Properties predicted by machine learning for materials that may not exist (not calculations).

ML-HSE06 hybrid DFT run on Cu2HgSiSe4 (Cc), (111) slab, from the bulk band edges finished: ionization energy = 5.5 eV
ML-HSE06 hybrid DFT run on Ca3Mo2Si4O14 (C2/c), (110) surface, from the bulk band edges finished: ionization energy = 5.1 eV
ML-r2SCAN meta-GGA run on CaGa4O7 (C2/c), (111) slab, from the bulk band edges finished: ionization energy = 6.9 eV
ML-r2SCAN meta-GGA run on Cs2WO4 (C2), (10-1) slab, from the bulk band edges finished: ionization energy = 6.1 eV
ML-r2SCAN meta-GGA run on LaPrZrBrF9 (P21), (100) slab, from the bulk band edges (remark: 4f levels left out) finished: ionization energy = 8.2 eV
ML-HSE06 hybrid DFT run on LiTl2YCl6 (P21/c), (011) slab, from the bulk band edges finished: ionization energy = 7.5 eV
ML-HSE06 hybrid DFT run on PaMnCu5GeSe8 (I-42m), (001) slab, from the bulk band edges finished: ionization energy = 5.7 eV
ML-HSE06 hybrid DFT run on InTiVF6 (C2/c), (001) slab, from the bulk band edges finished: ionization energy = 4.7 eV
ML-r2SCAN+rVV10 run on Ba3BAsS7 (Pnma), (102) slab, from the bulk band edges finished: ionization energy = 5.1 eV
ML-HSE06 hybrid DFT run on B2Se3 (P-3m1), (0001) slab, from the bulk band edges finished: ionization energy = 5.7 eV
ML-HSE06 hybrid DFT run on Y2CoPtO6 (P21/c), (010) slab, from the bulk band edges finished: ionization energy = 6.3 eV
ML-r2SCAN meta-GGA run on Ta2O5 (C2/c), (111) slab, from the bulk band edges finished: ionization energy = 7.7 eV
ML-HSE06 hybrid DFT run on ScMo3O7(OH) (P63mc), (10-11) surface, from the bulk band edges finished: ionization energy = 6.0 eV
ML-HSE06 hybrid DFT run on MgHfNi2Bi2 (I-42d), (001) slab, from the bulk band edges finished: ionization energy = 3.7 eV
ML-HSE06 hybrid DFT run on W2Se9 (C2/c), (010) slab, from the bulk band edges finished: ionization energy = 5.4 eV
ML-r2SCAN+U run on CaWF6 (P-1), (010) slab, from the bulk band edges finished: ionization energy = 6.4 eV
ML-HSE06 hybrid DFT run on CdZn2Se3 (Cc), (010) slab, from the bulk band edges finished: ionization energy = 6.2 eV
ML-r2SCAN meta-GGA run on SrTeO3 (P21/m), (001) slab, from the bulk band edges finished: ionization energy = 5.4 eV
ML-r2SCAN meta-GGA run on Tl2CN2 (P-1), (102) slab, from the bulk band edges finished: ionization energy = 4.7 eV
ML-r2SCAN meta-GGA run on YSF (P4/nmm), (100) surface, from the bulk band edges finished: ionization energy = 5.9 eV
ML-HSE06 hybrid DFT run on CaTeO3 (P21/c), (10-4) slab, from the bulk band edges finished: ionization energy = 6.6 eV
ML-r2SCAN meta-GGA run on BaBi2Nb2O9 (I4/mmm), (102) surface, from the bulk band edges finished: ionization energy = 6.1 eV
ML-r2SCAN+rVV10 run on LaAlH4·H2O (P21/c), (10-2) surface, from the bulk band edges finished: ionization energy = 5.9 eV
ML-r2SCAN meta-GGA run on MgNb6O16 (P-1), (111) slab, from the bulk band edges finished: ionization energy = 7.8 eV